Surrogate-model predictions

* 4H-SiC, F_i-Mn_i complex: estimated HSE06 (remark: shallow levels aren't counted) (0/-1) level measured from the valence band maximum 2.62 eV
* polar orthorhombic HfO2, substitutional In on the Hf sublattice paired with a Mg_Hf substitution: ML-predicted HSE06 (remark: shallow levels aren't counted) +1/0 thermodynamic level (from VBM) 0.64 eV